{"formula": "Al0.47W0.45Hf0.08O2.215 glass", "xc": "ML-r2SCAN with HSE06's shift", "remark": "a learned potential made the glass; this method failed a lab check", "estimated Tauc gap [eV]": 4.32}
{"formula": "monoclinic Ba2Mg3CdAg2Au2(021) surface", "sg": "Cm", "xc": "ML-DFT-LDA", "E_vac − E_F [eV]": 3.19}
{"formula": "Tl3Pt on amorphous HfO2, with 4.5 O/nm² at the interface", "xc": "ML-DFT (r2SCAN)", "remark": "a learned potential made the glass; this method failed a lab check", "EWF [eV]": 5.04}
{"formula": "orthorhombic La2BPt3Rh2", "sg": "Amm2", "xc": "ML-DFT (r2SCAN)", "electron-phonon resistivity at 300 K [μΩ-cm]": 31.4}
{"formula": "orthorhombic LaTbH4Cl2O4", "sg": "Pnma", "xc": "ML-DFT (r2SCAN)", "total (electronic + ionic) dielectric constant": 11.1}
{"formula": "monoclinic Ca3(PO4)2 (tricalcium orthophosphate)", "sg": "P21/c", "xc": "ML-r2SCAN+U+rVV10", "estimated band gap [eV]": 5.89}
{"formula": "hexagonal ScNi3Ga2(21-31) surface", "sg": "P6/mmm", "xc": "ML-DFT (PBEsol)", "surface formation energy [J/m2]": 1.79}
{"formula": "Rh(001)/β-gallia-structured Ga2O3(010) stack", "xc": "ML-r2SCAN+rVV10 with HSE06 band edges", "Schottky barrier height for electrons [eV]": 1.32}
{"formula": "trigonal BaCa2P2", "sg": "P-3m1", "case": "La_Ba, growth conditions most conducive to defect formation", "xc": "ML-r2SCAN with HSE06 band edges", "remark": "further charges may be stable", "formation energy for E_F in the middle of the band gap [eV]": -0.22}
{"formula": "film of ZrPd3 on AlGaAs2(001)", "xc": "ML-DFT (r2SCAN)", "energy per unit interface area [J/m2]": 1.03}
{"formula": "amorphous Si37Al26B20Mg17 oxide", "xc": "ML-DFT (r2SCAN)", "remark": "a learned potential made the glass", "static dielectric constant": 5.63}
{"formula": "orthorhombic La2Rh2Pd", "sg": "Immm", "xc": "ML-DFT (r2SCAN)", "shear modulus of elasticity [GPa]": 19.3}
{"formula": "Ni(111)/Ti2N(101) stack", "xc": "ML-r2SCAN+rVV10", "remark": "this method failed a lab check", "W_sep [J/m2]": 3.63}
{"formula": "triclinic Mn2H12IN4Cl3(110) surface", "sg": "P1", "xc": "ML-r2SCAN+U", "IP [eV]": 5.61}
{"formula": "Sc2Rh3Sn5", "sg": "Cmc21", "xc": "ML-DFT (r2SCAN)", "bare plasma frequency ω_pl [eV]": 3.06}
{"formula": "trigonal CaSb2O6 (calcium metaantimonate)", "sg": "P-31m", "case": "Li_Ca", "xc": "ML-hybrid DFT (HSE06)", "remark": "further charges may be stable", "(0/-) level relative to the valence band maximum [eV]": 0.88}
{"formula": "Ta0.54Nb0.42Hf0.04O2.48 glass", "xc": "ML-r2SCAN+rVV10", "remark": "a learned potential made the glass", "density ρ [g cm⁻³]": 6.05}
{"formula": "orthorhombic Mg2FeO2N(110) surface", "sg": "Cmc21", "xc": "ML-DFT (r2SCAN)", "IP [eV]": 4.36}
{"formula": "tetragonal Y2Pt3GaSi4", "sg": "P-4m2", "xc": "ML-DFT (r2SCAN)", "bare plasma frequency ω_pl [eV]": 4.57}
{"formula": "aluminum hafnium oxynitride glass (Hf/(Al+Hf) = 0.24, N/(N+O) = 0.46)", "xc": "ML-DFT (r2SCAN)", "remark": "a learned potential made the glass", "static dielectric constant": 12.8}
{"formula": "film of Ti5Ge3 on BAs(110)", "xc": "ML-DFT (r2SCAN)", "energy per unit interface area [J/m2]": 0.76}
{"formula": "orthorhombic Cs4IF3", "sg": "Cmmm", "case": "neutral V_I, I-rich", "xc": "ML-r2SCAN+rVV10", "formation energy E_f [eV]": 4.27}
{"formula": "trigonal Al2C", "sg": "P-3m1", "xc": "ML-DFT (r2SCAN)", "remark": "without LO-TO splitting", "top zone-centre optical mode [cm⁻¹]": 691}
{"formula": "Y2ScAlO6", "sg": "P21/c", "xc": "ML-DFT (r2SCAN)", "total (electronic + ionic) dielectric constant": 19.4}